Estimates for ideal, clean interfaces

We ran ML-predicted r2SCAN+rVV10 on a film of tetragonal MoO2(001) on cubic Sc3InN(100) and found that its work of separation is 3.1 J/m².

We ran ML-predicted r2SCAN+rVV10 on a film of tetragonal Ta3B2(111) on hexagonal Nb5N6(0001) and found that its work of separation is 2.9 J/m².

We ran ML-predicted r2SCAN+rVV10 on a film of cubic Ag(111) on cubic InP(111)A (remark: this method failed a lab check: work of separation) and found that its work of separation is 1.2 J/m².

When Im-3m Nb(110) on I4/mcm W2B(001) is calculated with ML-predicted r2SCAN+rVV10, the work of separation is 5.7 J/m².